Surrogate-model predictions

At the surrogate r²SCAN+rVV10 level, F-43m InP(110) on Ima2 Ca2Ga2O5(010) shows an ideal work of separation (W_sep) of 0.9 J/m2.

At the surrogate r²SCAN+rVV10 level, a FeAl6 (100) [Cmcm]/BaBiO3 (111) [C2/m] junction (remark: this method failed a lab check: work of separation) shows an ideal work of separation (W_sep) of 3.71 J/m2.

According to surrogate r²SCAN+rVV10, a MgF2 (101) [P42/mnm]/Mg3Sb2 (01-11) [P-3m1] junction has an ideal work of separation (W_sep) of 0.22 J/m2.

According to surrogate r²SCAN+rVV10, a TiAl (110) [P4/mmm]/CoCr2O4 (100) [Fd-3m] junction (remark: this method failed a lab check: work of separation) has an ideal work of separation (W_sep) of 3.61 J/m2.

According to surrogate r²SCAN+rVV10, R-3m Pt3Te4(0001) on I4/mmm Y2BiO2(101) has an ideal work of separation (W_sep) of 0.83 J/m2.

At the surrogate r²SCAN+rVV10 level, Fm-3m Cu(111) on Fm-3m Cs2TeBr6(111) (remark: this method failed a lab check: work of separation) shows an ideal work of separation (W_sep) of 0.74 J/m2.

At the surrogate r²SCAN+rVV10 level, a MgAg (100) [Pm-3m]/PtTe (0001) [R-3m] junction shows an ideal work of separation (W_sep) of 1.21 J/m2.

At the surrogate r²SCAN+rVV10 level, F-43m ScPtSb(110) on I-42d ZnGeP2(110) shows an ideal work of separation (W_sep) of 1.53 J/m2.